Surrogate-model predictions

{"formula": "HfZrO4", "sg": "Pc", "case": "Zr vacancy beside Y substituting for Zr, an ordered alloy", "xc": "ML-estimated HSE06", "binding energy (positive if they attract) (Y_Zr(-1) + v_Zr(-4) → Y_Zr–v_Zr(-5)) [eV]": -0.43}
{"formula": "In0.5Ga0.5As, with In and Ga in alternate (001) planes (the real alloy is mostly random)", "case": "W interstitial, q = +3", "xc": "ML-HSE06", "kinetic barrier to long-range diffusion [eV]": 1.36}
{"formula": "diamond cubic Si", "sg": "Fd-3m", "case": "complex of Mg occupying one Si site and the In_Si substitutional defect at nearest-neighbour separation", "xc": "ML-predicted HSE06", "association energy for In_Si(0) + Mg_Si(+1) → In_Si–Mg_Si(+1) [eV]": 1.64}
{"formula": "GaAs", "sg": "F-43m", "case": "S migration by the interstitial mechanism, zinc-blende, charge -2", "xc": "estimated HSE06", "rate-limiting migration barrier [eV]": 1.14}
{"formula": "wurtzite AlN", "sg": "P63mc", "case": "Fe_Al-Zn_Al complex", "xc": "estimated HSE06", "binding energy (attraction positive) for Fe_Al(0) + Zn_Al(-1) → Fe_Al–Zn_Al(-1) [eV]": 0.09}
{"formula": "4H-SiC", "sg": "P63mc", "case": "Au on C's site next to vanadium (V, which isn't a vacancy) on Si's site", "xc": "surrogate HSE06", "binding energy ((Au_C-vanadium_Si)• formed from Au_C× + vanadium_Si•, energy released on pairing) [eV]": 1.51}
{"formula": "α-quartz SiO2", "sg": "P3221", "case": "interstitial Cr atom with the Si vacancy as its nearest neighbour", "xc": "ML-HSE06", "remark": "shallow levels aren't counted", "+1/0 level relative to the VBM [eV]": 2.83}
{"formula": "zinc-blende InP", "sg": "F-43m", "case": "substitutional S on the P site paired with the F-on-P substitution at nearest-neighbour distance", "xc": "ML-estimated HSE06", "energy lowering upon pairing, F_P(0) + S_P(+1) → F_P–S_P(+1) [eV]": 0.5}
{"formula": "wurtzite ZnO", "sg": "P63mc", "case": "complex of substitutional Sc on the Zn sublattice and an extra, interstitial Cu atom", "xc": "ML-estimated HSE06", "remark": "shallow levels aren't counted", "distance of the +3/+2 level below the conduction band [eV]": 2.18}
{"formula": "β-Si3N4", "case": "one C atom in place of a host N atom paired with substitutional Sr on the Si site at nearest-neighbour distance", "xc": "surrogate HSE06", "remark": "shallow levels aren't counted", "transition level above valence band (+3/+2) [eV]": 0.02}
{"formula": "monoclinic ZrO2", "case": "Ge on Zr's site next to W on Zr's site", "xc": "ML-estimated HSE06", "remark": "shallow levels aren't counted", "ε(-1/-2) referenced to the valence band edge [eV]": 3.99}
{"formula": "zinc-blende GaP", "sg": "F-43m", "case": "nearest-neighbour configuration of substitutional Ag on the Ga site and one Hf atom in place of a host Ga atom", "xc": "estimated HSE06", "remark": "shallow levels aren't counted", "0/-1 ionization level above the VBM [eV]": 0.52}